LiPd(0001) deposited on SnSe(100) [Pnma], lattice match 2 by ML-r2SCAN+rVV10 (remark: this method failed a lab check) -> work of separation 1.38 J/m^2
Mo(110) deposited on tetragonal ZrO2(100) by ML-r2SCAN+rVV10 (remark: this method failed a lab check) -> work of separation 1.88 J/m^2
Ti3Al(0001) deposited on Mo2N(100), lattice match 2 by ML-r2SCAN+rVV10 (remark: this method failed a lab check) -> work of separation 4.48 J/m^2
Mg(10-10) deposited on Lu2SiO5(20-1) by ML-r2SCAN+rVV10 (remark: this method failed a lab check) -> work of separation 1.00 J/m^2
Hf3Te2(001) deposited on Sr3Ti2O7(001) by ML-r2SCAN+rVV10 (remark: this method failed a lab check) -> work of separation 0.39 J/m^2
Cmcm ScGe(001) on Pm-3n Nb3Au(111) by ML-r2SCAN+rVV10 (remark: this method failed a lab check) -> work of separation 3.28 J/m^2
Fm-3m MgO(100) on Fm-3m Cu(100) by ML-r2SCAN+rVV10 (remark: this method failed a lab check) -> work of separation 0.96 J/m^2
Rh(110) deposited on Sn(110) by ML-r2SCAN+rVV10 (remark: this method failed a lab check) -> work of separation 3.90 J/m^2
FeS2(100) deposited on AlGaAs2(001) [zincblende (100)] by ML-r2SCAN+rVV10 (remark: this method failed a lab check) -> work of separation 1.01 J/m^2
SrMg2Bi2(0001) deposited on AlGaN2(010) [wurtzite (10-10)], lattice match 4 by ML-r2SCAN+rVV10 (remark: this method failed a lab check) -> work of separation 1.42 J/m^2
Pb(100) deposited on Au(100), lattice match 3 by ML-r2SCAN+rVV10 (remark: this method failed a lab check) -> work of separation 1.78 J/m^2
Sr2NBr(0001) deposited on Pd5B2(100) by ML-r2SCAN+rVV10 (remark: this method failed a lab check) -> work of separation 0.80 J/m^2
SrGd2O4(001) deposited on ZrN(100) by ML-r2SCAN+rVV10 (remark: this method failed a lab check) -> work of separation 1.42 J/m^2
cubic ZnS(110) deposited on MgF2(110), lattice match 2 by ML-r2SCAN+rVV10 (remark: this method failed a lab check) -> work of separation 0.39 J/m^2
Fm-3m Ag(111) on Cmcm CsCuO(110) by ML-r2SCAN+rVV10 (remark: this method failed a lab check) -> work of separation 0.38 J/m^2
NiBr2(0001) deposited on rhombohedral Al2O3(01-12) by ML-r2SCAN+rVV10 (remark: this method failed a lab check) -> work of separation 0.33 J/m^2